Machine-learning estimates, not calculations

| compound | theory | remark | ideal work of separation [J/m2] |
|---|---|---|---|
| Sn2S3(001) (Pnma)/PbSe(111) (Fm-3m) | ML-r2SCAN+rVV10 | - | 0.28 |
| C2/m Hf2Te(001) on P6/mmm YCu5(10-10) | ML-r2SCAN+rVV10 | - | 1.61 |
| RuAl(110) on a lithiophosphate-type Li3PO4(010) substrate | ML-r2SCAN+rVV10 | this method failed a lab check: a work of adhesion's change between two substrates | 0.79 |
| Pm-3m YAg(100) on P63/mmc NbSe2(0001) | ML-r2SCAN+rVV10 | - | 3.04 |
| Na(110) on a Zr-terminated orthorhombic perovskite-type SrZrO3(101) substrate | ML-r2SCAN+rVV10 | this method failed a lab check: a work of adhesion's change between two substrates | 0.72 |
| Fm-3m HfO2(110) on P-31m CaSb2O6(10-12) | ML-r2SCAN+rVV10 | - | 1.82 |
| PdSb2(111) (Pa-3)/In(101) (I4/mmm) | ML-r2SCAN+rVV10 | - | 2.02 |
| P63/mmc Ta3AlC2(0001) on P42/nmc ZrO2(101) | ML-r2SCAN+rVV10 | this method failed a lab check: work of separation | 2.15 |
| Fddd TiSi2(001) on Pm-3m KZnF3(110) | ML-r2SCAN+rVV10 | this method failed a lab check: work of separation | 1.28 |
| CuTe(001) (Pmmn)/ScGe(001) (Cmcm) | ML-r2SCAN+rVV10 | - | 0.76 |
| Pm-3m Ni3Si(100) on P63/mmc Sr(10-11) | ML-r2SCAN+rVV10 | - | 2.4 |
| NiB(010) (Cmcm)/Ti3Al(20-21) (P6_3/mmc) | ML-r2SCAN+rVV10 | - | 3.89 |
| NbSi2(10-11) (P6_222)/Ca2Si(001) (Pnma) | ML-r2SCAN+rVV10 | this method failed a lab check: work of separation | 1.96 |
| Cu3Ge(001) (Pmmn)/MgSiAs2(110) (I-42d) | ML-r2SCAN+rVV10 | this method failed a lab check: work of separation | 1.36 |
| TeO3(10-11) (R-3c)/TlAgTe(001) (Pnma) | ML-r2SCAN+rVV10 | - | 1.74 |
| CuAu(101) on a rhombohedral MoB2-type MoB2(10−14) substrate | ML-r2SCAN+rVV10 | this method has passed no lab check, and failed one on pairs that react | 2.78 |